Predictions of a model fitted to DFT for materials that may not exist:

ML-HSE06 hybrid DFT run on rhombohedral Li2TiS3 (R-3c, no. 167) finished: estimated band gap = 1.29 eV
ML-HSE06 hybrid DFT run on monoclinic MnAl15Zr8S48 (C2, no. 5) finished: estimated band gap = 0.60 eV
ML-HSE06 hybrid DFT run on orthorhombic TlKHfO3 (Cmcm, no. 63) finished: estimated band gap = 3.38 eV
ML-HSE06 hybrid DFT run on monoclinic Bi2SbAsO8 (P21, no. 4) finished: estimated band gap = 3.87 eV
ML-HSE06 hybrid DFT run on BaPr2ZnO5 (Pnma) (remark: 4f levels left out) finished: estimated band gap = 4.38 eV
ML-HSE06 hybrid DFT run on Mg2Th2Si3 (Cmcm) finished: estimated band gap = 0.00 eV
ML-HSE06 hybrid DFT run on trigonal NiSnSiO6 (P-31c, no. 163) finished: estimated band gap = 2.04 eV
ML-QSGW run on Ga2Si4H12C5O15 (Pnn2) finished: estimated band gap = 9.94 eV
ML-HSE06 hybrid DFT run on rhombohedral LiNi6O7 (R-3, no. 148) finished: estimated band gap = 0.09 eV
ML-HSE06 hybrid DFT run on tetragonal RbLiCdS2 (I-4m2, no. 119) finished: estimated band gap = 3.02 eV
ML-HSE06 hybrid DFT run on Cs7Li7Sn5O23 (C2/m) finished: estimated band gap = 3.82 eV
ML-HSE06 hybrid DFT run on monoclinic KCdBSe3 (Cc, no. 9) finished: estimated band gap = 2.99 eV